Output of a DFT surrogate (not calculations).

According to ML-r²SCAN, Ta2Ni3Al in P63/mmc has a solar absorptance at zero transmittance of 38 %.
According to ML-r²SCAN, SrAgZn2 in Pmmn has a solar absorptance at zero transmittance of 29 %.
According to ML-r²SCAN, Ru6ZnSn5 in Immm has a solar absorptance at zero transmittance of 48 %.
According to ML-r²SCAN, Ca2ZnGa in P4/mmm has a solar absorptance at zero transmittance of 31 %.
At the ML-r²SCAN level, Pd2Au3In in Fmmm shows a solar absorptance at zero transmittance of 32 %.
According to ML-r²SCAN, Sc6IrPt5 in Cmmm has a solar absorptance at zero transmittance of 35 %.
At the ML-r²SCAN level, Co4InSe8 in F-43m shows a solar absorptance at zero transmittance of 60 %.
At the ML-r²SCAN level, CaLaGa4Ni21Au in C2/m shows a solar absorptance at zero transmittance of 35 %.